Predictions of a model fitted to DFT for real and hypothetical materials:

intermetallic Y3Zn2In (P-3m1), V_In^{0} center, In-rich chemical potentials by ML-r²SCAN → ΔE_f 2.3 eV
intermetallic Sc2Ni2Ga3 (C2/m) by ML-r2SCAN+D4 → formation enthalpy -0.6 eV/atom
Ti5Tc4Au (P4/mmm), Au and Tc on each other's sites, charge: 0 by ML-r²SCAN → E_f (close antisite pair) 0.3 eV
As4AuHf2Ni3Ti (Pm) by ML-r²SCAN → shear modulus G 60 GPa
amorphous Si56Y28Al10Ti6 oxide by ML-HSE (remark: a learned potential made the glass) → estimated electronic band gap taking tail states into account 4.9 eV
Ca3Se2Te (P63/mmc) by ML-r2SCAN+rVV10 → incompressibility 49 GPa
a-ZrO2 with a GaHf metal gate, with 2 O/nm² at the interface by ML-r²SCAN (remark: a learned potential made the glass; this method failed a lab check) → Φ_m,eff 3.8 eV
BiNbGeAlOx glass (Bi:Nb:Ge:Al = 50:22:21:7) by ML-r2SCAN+rVV10 (remark: a learned potential made the glass) → Young modulus 58 GPa